Estimates from a network trained on simulations for materials that may not exist.

Q: What does ML-r²SCAN give for NbSn2 on InP(110)?
A: The interface energy is 0.84 J/m².